Zn7Cu17O24 (zinc copper oxide) [Pm]
functional: ML-r2SCAN
hydrostatic pressure coefficient of the energy gap: 0 meV/GPa

KMnP4O12 [P21]
functional: ML-r2SCAN+U
hydrostatic pressure coefficient of the energy gap: 7 meV/GPa

CoV15O24 (cobalt vanadium oxide) [P1]
functional: ML-r2SCAN+U
hydrostatic pressure coefficient of the energy gap: -8 meV/GPa

scandium digermanate (Sc2Ge2O7) [C222_1]
functional: ML-r2SCAN
hydrostatic pressure coefficient of the energy gap: 31 meV/GPa